Estimates for ideal, clean interfaces

According to ML-r2SCAN+rVV10, WC(10-10) [P-6m2]/Sb2Se3(100) [Pnma] (remark: this method failed a lab check: work of separation) has a work of separation W_sep of 0.91 J/m^2. According to ML-r2SCAN+rVV10, TaAs2(20-1) [C2/m]/LaN(100) [Fm-3m] (remark: this method failed a lab check: work of separation) has a work of separation W_sep of 1.28 J/m^2. According to ML-r2SCAN+rVV10, TiGe2(010) [Fddd]/GaSb(100) [F-43m] (remark: this method failed a lab check: work of separation) has a work of separation W_sep of 1.28 J/m^2. According to ML-r2SCAN+rVV10, ZnAs(010) [Pbca]/LiBr(110) [Fm-3m] has a work of separation W_sep of 0.3 J/m^2. According to ML-r2SCAN+rVV10, Zn(0001) [P6_3/mmc]/RbYS2(10-11) [R-3m] (remark: this method failed a lab check: work of separation) has a work of separation W_sep of 0.36 J/m^2. According to ML-r2SCAN+rVV10, VFeSb(110) [F-43m]/YNiBi(110) [F-43m] has a work of separation W_sep of 2.12 J/m^2. At the ML-r2SCAN+rVV10 level, MgAl2O4(100) [Fd-3m]/Cs2Se3(010) [Cmc2_1] shows a work of separation W_sep of 0.65 J/m^2. According to ML-r2SCAN+rVV10, SiO2(001) [P4_32_12]/Bi2SiO5(100) [Cmc2_1] has a work of separation W_sep of 2.54 J/m^2. According to ML-r2SCAN+rVV10, LiZn(100) [Fd-3m]/PtGeSe(010) [Pca2_1] (remark: this method failed a lab check: work of separation) has a work of separation W_sep of 1.62 J/m^2. According to ML-r2SCAN+rVV10, I4/mcm CuAl2(110) on P42/mnm MoO2(101) has a work of separation W_sep of 2.6 J/m^2. At the ML-r2SCAN+rVV10 level, P6/mmm YCu5(10-10) on P4/nmm SmSF(001) (remark: this method failed a lab check: work of separation) shows a work of separation W_sep of 1.77 J/m^2. According to ML-r2SCAN+rVV10, C2/m Pt3Si(10-1) on I-43d Y2C3(110) has a work of separation W_sep of 3.17 J/m^2.